Estimates for ideal, clean interfaces

Calculations on a film of rhombohedral InF₃(10-14) on monoclinic LiTa₃O₈(110) with surrogate r2SCAN+rVV10 yield a work of separation per unit area of 1.1 J/m^2.
Calculations on a film of rhombohedral MgAl₂Se₄(0001) on rhombohedral Bi₂Te₂Se(0001) with surrogate r2SCAN+rVV10 yield a work of separation per unit area of 0.2 J/m^2.
Calculations on a film of trigonal Nd₂O₂S(0001) on cubic LaAlO₃(110) with surrogate r2SCAN+rVV10 yield a work of separation per unit area of 1.46 J/m^2.
Calculations on Im-3m W(100) on R-3m BaNiF6(10-10) with surrogate r2SCAN+rVV10 (remark: this method failed a lab check: work of separation) yield a work of separation per unit area of 3.17 J/m^2.